Machine-learning estimates, not calculations

{"compound": "m-hafnia", "system": "lithium–selenium complex (Li(Hf)–Se(O))", "method": "estimated HSE06", "binding energy (positive if bound) for neutral defects [eV]": 4.38}
{"compound": "4H-silicon carbide", "system": "germanium–tellurium complex (Ge(Si)–Te(C))", "method": "ML-HSE06", "binding energy (positive if bound) for (Ge(Si)-Te(C))⁰ from Ge(Si)⁰ + Te(C)⁰ [eV]": -0.04}
{"compound": "diamond cubic silicon", "system": "chromium–nickel complex (Crᵢ–Niᵢ)", "method": "surrogate HSE06", "binding energy (positive if bound) for Fermi energy at the valence band edge [eV]": 0.22}
{"compound": "monoclinic zirconium dioxide", "space_group": "P2₁/c, No. 14", "system": "carbon–iron complex (C(O)–Feᵢ)", "method": "ML-HSE06", "binding energy (positive if bound) for (C(O)-Feᵢ)⁺⁶ from C(O)⁺⁴ + Feᵢ⁺² [eV]": -0.1}
{"compound": "alpha-quartz SiO2", "space_group": "P3221", "system": "Ba on Si's site next to Ge on Si's site", "method": "surrogate HSE06", "binding energy (positive if bound) for (Ba(Si)-Ge(Si))⁺² from Ba(Si)⁺² + Ge(Si)⁰ [eV]": 0.38}
{"compound": "w-aluminum nitride", "system": "beryllium–tin complex (Be(Al)–Sn(Al))", "method": "ML-predicted HSE06", "binding energy (positive if bound) for Fermi energy at the valence band edge [eV]": 0.14}